Machine-learning estimates, not calculations

I4/mmm WSi2(110) on Fd-3m YRh2(111)
functional: ML-estimated r2SCAN+rVV10
work of separation W_sep: 3.6 J m-2

C2/c Li3TaO4(001) on Pm-3m RbAu(100)
functional: ML-estimated r2SCAN+rVV10
work of separation W_sep: 0.5 J m-2